Estimates, from a fitted model

ML-estimated thermal conductivity [W/(m K)]:
Cs2Ni(WO4)2 (space group P-1): 1.6
InAs₀.₆N₀.₄: 11
B₃Cs₅Se₇: 0.79
Yb₀.₄₉Sc₁.₅₁Si₂O₇ (space group C2/m, #12): 5.2
NaTlBr2: 0.47
FeNb₂S₄: 3.0
Co₀.₉₄Ba₀.₀₆ScAlS₄: 1.9
Cu₃MnTa: 20
BiO: 17
BO₅Zn₃: 7.9
Gd3AlO6: 3.1
P₂Te₃: 1.6
InO₅Si₂: 4.6
SnFPbBiS3: 0.59
As₀.₀₈Bi₁.₉₂Se₀.₉₈S₀.₇₄Te₁.₂₂: 0.58
BrO₄Pb₃Sb: 0.9
AsFSrZn: 2.3
LiY₀.₉₄Lu₀.₀₆F₄ (space group I4₁/a, #88): 5.3
Cu₃NbS₃.₅₆Se₀.₄₄: 2.9
Pd2P: 15
AsF₃Li₂O₄S (space group Cmce, #64): 1.5
AgCs₂F₆Ga (space group Fm-3m, #225): 0.9
Na₀.₅Li₀.₅LaTi₂O₆: 1.9
Mg2Ge0.34Si0.66: 4.0
AgEuGe: 1.6
Al3SbP2: 18
Al0.98Gd0.02PO4: 3.8
P₃S₄Sn₂: 1.6
Fe₂HgSe₄ (space group Fd-3m, #227): 1.8
InO₆RbZr₂: 3.6
Ca₄Cs₃Sb₅Se₁₃: 0.68
GeZn₂: 21